Estimated by a model fitted to DFT

We ran ML-predicted r²SCAN+rVV10 on a NbIr (101)/AlGaAs2 (112) [zincblende (110)] junction (remark: this method failed a lab check: work of separation) and found that its work of separation is 2.38 J/m².
We ran ML-predicted r²SCAN+rVV10 on Fm-3m Pt(111) on P63/mmc Li3P(10-10) (remark: this method failed a lab check: work of separation) and found that its work of separation is 2.12 J/m².
When P63/mcm Hf5Al3N(10-10) on Pm-3m ScAl3(110) is calculated with ML-predicted r²SCAN+rVV10, the work of separation is 2.52 J/m².
When a W5Si3 (110)/Nb3S4 (10-10) junction is calculated with ML-predicted r²SCAN+rVV10, the work of separation is 2.08 J/m².